Every entry in this file is a machine-learned estimate of what the listed functional would return, not a calculated or measured result. Some random noise has been added.

ML-predicted DFT-r2SCAN puts the work of separation (relaxed, with the impurity staying on whichever surface gives the lower energy) for an interface holding 2.7 atoms of N per square nanometre between W(110) and orthorhombic perovskite-structured YAlO3(010) (remark: not checked against measurements) at 1.84 J m⁻².
The short answer is that the ML-predicted r2SCAN+rVV10 film-substrate work of separation (including relaxation, with the impurity remaining on the surface where it is more stable) for a layer of CuZn(110) on a substrate of A-type sesquioxide-structured La2O3(0001) with Si at 0.38 monolayer coverage sandwiched between them (remark: this method failed a lab check: a work of adhesion's change between two substrates) is 1.15 J m⁻².
Within ML-predicted r2SCAN+rVV10, the relaxed interfacial work of separation for Sn(100) in contact with lithium niobate-structured LiTaO3(10-10) across an interface containing B at 2/3 monolayer coverage (remark: this method failed a lab check: a work of adhesion's change between two substrates) comes to 0.85 J m⁻².
Question: For Al2O3(11-20) (corundum type) coated with Ni(001), with 4.2 atoms/nm² of C at the boundary (remark: not checked against measurements), what is the interfacial work of separation (both surfaces relaxed, impurity retained by the one that binds it more strongly) in ML-predicted DFT-r2SCAN? Answer: about 0.5 J m⁻².
For a layer of Nb(110) on a substrate of Ti-terminated 211 MAX-structured Ti2AlN(0001) with S at a coverage of 1/3 ML sandwiched between them (remark: this method has passed no lab check, and failed one on pairs that react), ML-predicted r2SCAN+rVV10 gives the relaxed work of separation as 3.29 J m⁻².
Within ML-predicted DFT-r2SCAN, the relaxed work of adhesion for a layer of Ag(111) on a substrate of Ti-terminated Mn5Si3-structured Ti5Si3(0001) with 6.3e14 atoms/cm² of N sandwiched between them (remark: not checked against measurements) comes to 0.5 J m⁻².
The value we adopt for the ML-predicted DFT-r2SCAN relaxed interfacial work of separation of the Ni(111)/TiO2(101) (rutile type) junction incorporating Zr at 8.0 atoms per nm² (remark: not checked against measurements) is about 3.24 J m⁻².
Checked the ML-predicted DFT-r2SCAN relaxed adhesion energy (work per area to split the interface, minimized over which surface keeps the impurity) for rock salt-structured KCl(110) covered first with 4.5 atoms/nm² of H and then with Cr(110) (remark: not checked against measurements) and got about 0.2 J m⁻².
Next is Rh(001) deposited over 1.2e15 atoms/cm² of C on In2O3(110) (bixbyite type) (remark: this method failed a lab check: a work of adhesion's change between two substrates), where ML-predicted r2SCAN+rVV10 puts the work of separation (relaxed separated slabs minus the joined interface, per unit area, with the impurity on its preferred side) at 1.9 J m⁻².
In the ML-predicted r2SCAN+rVV10 description of Ta(110)/HfO2(110) (polar orthorhombic hafnia type) with 10.9 atoms/nm² of C between film and substrate (remark: this method failed a lab check: a work of adhesion's change between two substrates), the work of separation (relaxed, with the impurity staying on whichever surface gives the lower energy) is 1.5 J m⁻².
Density functional theory with ML-predicted DFT-r2SCAN puts the work of separation (relaxed, with the impurity staying on whichever surface gives the lower energy) for a layer of Ag(001) on a substrate of molybdenum disilicide-structured MoSi2(001) with O at 0.82 monolayer coverage sandwiched between them (remark: not checked against measurements) at about 0.5 J m⁻².
